## Ag2BaMn5 [Immm]
ML-r2SCAN meta-GGA results
remark: probably metallic, and in good metals electrons carry most of the heat
minimum lattice thermal conductivity: 0.584 W/(m K)

## Ba2GeHfO6 [Fm-3m]
ML-r2SCAN meta-GGA results
minimum lattice thermal conductivity: 1.40 W/(m K)

## AgORh5 [P4/mmm]
ML-r2SCAN meta-GGA results
remark: probably metallic, and in good metals electrons carry most of the heat
minimum lattice thermal conductivity: 1.06 W/(m K)

## Al3Ba2MgS4 [P-4m2]
ML-r2SCAN meta-GGA results
remark: probably metallic, and in good metals electrons carry most of the heat
minimum lattice thermal conductivity: 0.714 W/(m K)

## As2CrRh [Pmn21]
ML-r2SCAN meta-GGA results
remark: probably metallic, and in good metals electrons carry most of the heat
minimum lattice thermal conductivity: 0.95 W/(m K)

## Ca3O9Ta2Zn [P-3m1]
ML-r2SCAN meta-GGA results
minimum lattice thermal conductivity: 1.36 W/(m K)

## O6Pd3Sc [Cmmm]
ML-r2SCAN+U results
minimum lattice thermal conductivity: 1.40 W/(m K)

## Ir5NiZr [P4/mmm]
ML-r2SCAN meta-GGA results
remark: probably metallic, and in good metals electrons carry most of the heat
minimum lattice thermal conductivity: 0.98 W/(m K)

## Rb2Hf3OF12 [R-3m]
ML-r2SCAN meta-GGA results
minimum lattice thermal conductivity: 0.86 W/(m K)

## Cd2InBr5 [P21/c]
ML-r2SCAN+rVV10 results
minimum lattice thermal conductivity: 0.299 W/(m K)

## Co3ScO8 [P42/mbc]
ML-r2SCAN+U results
minimum lattice thermal conductivity: 1.93 W/(m K)

## OSb2Te2 [C2/m]
ML-r2SCAN+rVV10 results
minimum lattice thermal conductivity: 0.364 W/(m K)

## AuB2IrS4Se [I41md]
ML-r2SCAN+rVV10 results
minimum lattice thermal conductivity: 0.87 W/(m K)

## Sr4Sc6Co5Au10 [P4/mbm]
ML-r2SCAN meta-GGA results
remark: probably metallic, and in good metals electrons carry most of the heat
minimum lattice thermal conductivity: 0.531 W/(m K)

## Zr3B2 [P21]
ML-r2SCAN meta-GGA results
remark: probably metallic, and in good metals electrons carry most of the heat
minimum lattice thermal conductivity: 1.27 W/(m K)

## Mg2PN3 [Cmcm]
ML-r2SCAN meta-GGA results
minimum lattice thermal conductivity: 2.44 W/(m K)